Properties predicted by machine learning for known or invented materials (not calculations)

Compound & Method & Remark & Work of separation (WoS) [J/m2] \\
\hline
Al(111) on top of LiTaO$_3$(10−10) & ML-r2SCAN+rVV10 & this method failed a lab check & 1.0 \\
Zr(0001) on top of N-terminated tungsten carbide-structured TaN(0001) & ML-r2SCAN+rVV10 & this method failed a lab check & 6.3 \\
Cu(001) on top of Al-terminated AlB$_2$(0001) & ML-r2SCAN+rVV10 & this method failed a lab check & 3.2 \\
Na(110) on top of TiSi-terminated Ti$_5$Si$_3$(0001) & ML-r2SCAN+rVV10 & this method failed a lab check & 1.1 \\
Cr(110) on Si3N4(0001) (α-silicon nitride structure) & ML-r2SCAN+rVV10 & this method failed a lab check & 3.0 \\
Bi(0001) on top of Y$_2$SiO$_5$(−111) & ML-r2SCAN+rVV10 & this method failed a lab check & 0.4 \\
Pd(001) on top of ZrN(001) & ML-r2SCAN+rVV10 & this method failed a lab check & 3.6 \\
Co(0001) on top of Mo-terminated Mo$_2$B(001) & ML-r2SCAN+rVV10 & this method failed a lab check & 5.0 \\